Estimates, from a fitted model

For each compound: ML-estimated band gap [eV]; ML-estimated Debye temperature [kelvin]; ML-estimated heat of formation [eV/atom]
As₂Te₂.₇₆Se₀.₂₄ 0.70, 180, -0.06
MnSbS₃ 1.45, 240, -0.58
RbCe₀.₈₅La₀.₁₅Se₂ 2.31, 190, -2.00
ErTaS₂O₈ 4.10, 340, -2.38
Li₃Ce₀.₀₁Y₀.₉₉P₂O₈ 8.08, 570, -2.98
Na₂SrNb₂O₇ (Cmcm) 3.47, 480, -2.85
Sr₃H₄S₄C₄O₄ 4.03, 290, -1.27
Ga₂.₇₁Cu₀.₅Se₁.₂₉ 1.09, 240, -0.39
Zn14Si3Se20 2.65, 260, -0.80
Si₀.₇CrTe₃Ge₀.₃ 0.36, 220, -0.30
CoSi₂.₉₇Ho₀.₀₃P₃ 1.39, 620, -0.40
Eu₀.₉₂Ce₀.₀₈O 1.00, 340, -3.19
CuSr3(SeCl2)2 2.55, 250, -2.17
ErRbZnS₃ (Cmcm) 3.33, 240, -1.76
AlAs₂H₁₈C₆Cl₃ 4.85, 230, -0.26
Ca₀.₇₅Sr₀.₂₅TiN₂ 1.63, 500, -1.54